# Values estimated by a neural network for materials that may not exist (not first-principles results)

When a (105)-oriented tetragonal Mg₄P₂O surface (I4/mmm) (from the bulk band edges) is calculated with ML-r2SCAN meta-GGA, the ionization energy is 3.92 eV.

When a (131̄)-oriented monoclinic Mg₂Ge₃O₈ surface (C2/m) (from the bulk band edges) is calculated with ML-r2SCAN meta-GGA, the ionization energy is 7.97 eV.

We ran ML-r2SCAN+rVV10 on the (001) surface of Sc2Te3 (C2/m) (from the bulk band edges) and found that its ionization energy is 4.88 eV.

We ran ML-r2SCAN+rVV10 on the (210) surface of Ba3GaS4F (Pnma) (from the bulk band edges) and found that its ionization energy is 5.05 eV.

We ran ML-r2SCAN meta-GGA on a (001)-oriented tetragonal BaSrH₂Cl₂ surface (P4mm) (from the bulk band edges) and found that its ionization energy is 6.16 eV.

We ran ML-HSE06 hybrid DFT on a (101)-oriented orthorhombic BiInCl₆ surface (P222) (from the bulk band edges) and found that its ionization energy is 8.48 eV.

We ran ML-HSE06 hybrid DFT on the (10-14) surface of AgGaO2 (R-3m) (from the bulk band edges) and found that its ionization energy is 5.86 eV.

We ran ML-r2SCAN meta-GGA on the (001) surface of CaCoO3 (P21/m) (from the bulk band edges) and found that its ionization energy is 5.54 eV.

We ran ML-HSE06 hybrid DFT on the (100) surface of AsNF2 (Cmc21) (from the bulk band edges) and found that its ionization energy is 8.93 eV.

When the (001) surface of Ag2MgSnSe4 (I-42m) (from the bulk band edges) is calculated with ML-HSE06 hybrid DFT, the ionization energy is 5.59 eV.

We ran ML-r2SCAN+rVV10 on the (100) surface of AgAlS2 (P-4m2) (from the bulk band edges) and found that its ionization energy is 6.09 eV.

We ran ML-r2SCAN+rVV10 on a (001)-oriented orthorhombic SrY₂Se₄ surface (Pnma) (from the bulk band edges) and found that its ionization energy is 5.71 eV.

When a (101̄7)-oriented rhombohedral RbNaTlBi surface (R3m) (from the bulk band edges) is calculated with ML-r2SCAN+rVV10, the ionization energy is 2.76 eV.

We ran ML-HSE06 hybrid DFT on a (101̄)-oriented monoclinic La₃PmCrS₇ surface (P2₁) (from the bulk band edges) (remark: 4f levels left out) and found that its ionization energy is 4.84 eV.

We ran ML-HSE06 hybrid DFT on a (112̄0)-oriented rhombohedral Ga₃AsS₃ surface (R3m) (from the bulk band edges) and found that its ionization energy is 6.10 eV.

When a (202̄3)-oriented hexagonal BaSeO₃ surface (P6₃/mmc) (from the bulk band edges) is calculated with ML-HSE06 hybrid DFT, the ionization energy is 6.25 eV.